Surrogate-model predictions

Compound  Space group  Case  Functional  Binding energy (positive if they attract) (Sn_Hf(-2) + Ni_i(-1) → Sn_Hf–Ni_i(-3)) [eV]
monoclinic HfO2  P21/c  Sn replacing a Hf atom paired with a Ni interstitial  estimated HSE06  0.27